Machine-learning estimates for materials that may not exist (not simulated directly):

formula	space group	case	method	remark	result
Cs2MgCl4 (cesium magnesium chloride)	P3m1, #156	-	ML-r2SCAN+rVV10	-	mean electron mass 0.4 electron masses
Ba1 Cs1 O6 Sc1 W1 (100)	F-43m, #216	-	ML-r2SCAN meta-GGA	-	ionization potential 4.0 eV
Ba1 O6 Sb2	P-31m, #162	Si substitutional on Sb, under the most favorable growth conditions for the defect	ML-r2SCAN with HSE06 band edges	further charges may be stable	formation energy with Fermi level in mid gap 2.2 eV
Er3MgCr3Ga2	P-62m	(20-21) surface	ML-r2SCAN meta-GGA	-	surface energy 1.4 J/m²
amorphous B0.56Si0.22Ti0.22O1.17N0.37	-	-	ML-r2SCAN+rVV10	a learned potential made the glass	density 2.5 g/cm³
CdSe (cadmium selenide)	P6_3mc, #186	Cd diffusion via vacancies, ion charge: 2, path: the easiest	ML-r2SCAN+rVV10 on a learned potential's paths	-	migration barrier 0.8 eV
Au3SnBi2	Cmcm	-	ML-r2SCAN+rVV10	-	plasma frequency 5.9 eV
Rb8Mn13O32 (rubidium manganese oxide)	Fm-3m, #225	neutral O vacancy, O-rich chemical potentials	ML-r2SCAN meta-GGA	-	defect formation energy 0.5 eV
Fm-3m BaO(100) on R-3m Sr2NI(10-11)	-	-	ML-r2SCAN+rVV10 with HSE06 band edges	-	valence offset (film less substrate) 0.2 eV
Sr3Ga2P4 (strontium gallium phosphide)	C2/c, #15	P vacancy	ML-r2SCAN with HSE06 band edges	further charges may be stable	transition level above valence band (+1/0) 0.9 eV
As2 Cu4 O12 Te1	P2_1/c, #14	neutral O vacancy, O-rich chemical potentials	ML-r2SCAN meta-GGA	-	defect formation energy 1.7 eV
Ho4Cu4AsP3O4	P4/nmm	-	ML-r2SCAN meta-GGA	-	bulk modulus 107 GPa
In0.625Ga0.375As0.6875P0.3125/AlGaAs (Al content 6.25%) interface, coherently strained to (001)-oriented GaAs	-	-	ML-HSE06 with spin–orbit coupling	this method failed a lab check	hole barrier from the first layer into the second 0.1 eV
amorphous Ge22Se66Te12	-	-	ML-r2SCAN meta-GGA	a learned potential made the glass	static dielectric constant 10
M'-TbTaO4	-	Ta vacancy	ML-HSE06 hybrid DFT	further charges may be stable; 4f levels left out	transition level above valence band (0/-1) 2.2 eV
Fm-3m Co2MnSn(100) on Fm-3m NaBr(100)	-	-	ML-r2SCAN+rVV10	this method failed a lab check	work of separation 0.6 J/m²